This document contains no calculations or measurements, only machine-learned estimates of what each named method would give. Some random noise has been added.

Checked the ML-predicted HSE06 association energy (energy released on pairing, with all species neutral) for the F_Se substitutional defect adjacent to S occupying one Se site in monolayer MoSe2 and got about 0.96 eV.
The ML-predicted HSE06 pair binding energy for the 1NN complex of a single Zr vacancy with Ca substituting for Zr in Hf0.5Zr0.5O2 in hafnia's polar orthorhombic form, with Hf and Zr in alternate (001) planes (remark: all defects neutral) is 0.3 eV.
Going by ML-predicted HSE06, the neutral-pair binding energy for Cu at an interstitial site and Cl occupying one As site in adjacent positions in the zinc-blende GaAs lattice should be 0.2 eV.
ML-predicted HSE06 | C occupying one In site next to a single Cr atom replacing In in InGaAs2 (remark: all defects neutral) | defect-pair binding energy | -0.3 eV
For the Nb_La substitutional defect in the first coordination shell of the Ru-on-La substitution in hexagonal La2O3, the ML-predicted HSE06 neutral complex binding energy is 0.9 eV.
Result for the S interstitial and As on the O sublattice side by side in SnO (P4/nmm) (remark: all defects neutral), ML-predicted HSE06 level, pairwise binding energy: about 0.4 eV.
ML-predicted HSE06 predicts the binding energy (energy released when two neutral defects form a neutral pair) for a single vanadium interstitial in the first coordination shell of the N-on-S substitution in zinc-blende ZnS to be 3.9 eV.
If ML-predicted HSE06 is used for a complex of the Ti monovacancy and a single S atom replacing O at nearest-neighbour separation in rutile TiO2, the resulting neutral-pair binding energy is about 5.06 eV.
As for a pair of adjacent defects in α-Al2O3 comprising one Mn atom in place of a host Al atom and Br at a site normally held by O, the neutral-state binding energy with ML-predicted HSE06 comes out at 1.9 eV.
For reference, the ML-predicted HSE06 pair binding energy for the V_Si defect paired with Be substituting for Hf at nearest-neighbour distance in HfSiO4 (remark: all defects neutral) is 2.68 eV.
The ML-predicted HSE06 value of the neutral binding energy (referenced to the two isolated neutral defects, positive if pairing is favoured) for the Cu interstitial next to the Ru-on-Al substitution in rhombohedral LaAlO3 is 1.0 eV.
With exchange and correlation described by ML-predicted HSE06, the binding energy (cost of moving the two defects far apart, all species neutral) for an interstitial Al atom adjacent to Cl substituting for F in CaF2 (Fm-3m) is -0.75 eV.
System: one Nb atom in place of a host Cu atom and one Ti atom in an interstitial position on neighbouring sites in Cu2O (Pn-3m); functional: ML-predicted HSE06; pair binding energy (neutral charge states, negative if unbound): about 1.3 eV.
ML-predicted HSE06 predicts the defect-pair binding energy (all species neutral, positive for attraction) for BN (P63/mmc) containing one Mn atom in place of a host B atom and the Li_i defect as nearest neighbours to be 2.4 eV.
For ZnSe (F-43m) with substitutional Zr on the Zn site sitting right next to Cu at an interstitial site (remark: all defects neutral), we find the ML-predicted HSE06 defect-defect binding energy to be 0.7 eV.
Checked the ML-predicted HSE06 defect-pair binding energy (all species neutral, positive for attraction) for Si occupying one As site adjacent to Cl occupying one As site in zinc-blende AlAs and got 2.1 eV.
